The ML-estimated maximum zone-centre phonon frequency of tetragonal Ca<sub>4</sub>As<sub>2</sub>Se (space group I-42d, No. 122) is 8.3 THz.
The ML-estimated Poisson's ratio of Eu<sub>3</sub>HGe<sub>3</sub>O<sub>11</sub> is 0.27.
The ML-estimated polycrystalline bulk modulus of K<sub>6</sub>Be<sub>8</sub>O<sub>11</sub> is 75 GPa.
The ML-estimated thermal conductivity λ of Cu0.88Tl0.1Cd0.8In0.2Si2 is 14.2 W/(m K).
The ML-estimated bandgap of HoP<sub>4</sub> is 0.69 eV.
The ML-estimated bandgap of Ag<sub>4</sub>P<sub>2</sub>Ga<sub>4</sub>SnS<sub>14</sub> is 3.13 eV.
The ML-estimated formation enthalpy of Sr6W5 is 0.24 eV/atom.
The ML-estimated volume per atom of H<sub>17</sub>PtC<sub>13</sub>Br<sub>2</sub>N<sub>5</sub>O<sub>2</sub> is 10.79 Å³.
The ML-estimated Young's modulus of La<sub>0.2</sub>Nb<sub>0.8</sub> is 90 GPa.
The ML-estimated refractive index n of CaS<sub>2</sub>C<sub>2</sub>O<sub>6</sub> is 1.5.
The ML-estimated work function of GeRu<sub>3</sub> is 5.0 eV.
The ML-estimated phononic thermal conductivity of Sm3InO6 is 6.0 W/(m K).
The ML-estimated high-frequency permittivity of CaSiP<sub>2</sub> is 8.2.
The ML-estimated bandgap of NaZn<sub>2</sub>GaO<sub>4</sub> is 3.61 eV.
The ML-estimated bandgap of Tm<sub>0.05</sub>Sc<sub>0.95</sub>BO<sub>3</sub> is 5.75 eV.
The ML-estimated volume per atom of RbAsO<sub>3</sub> is 16.43 Å³.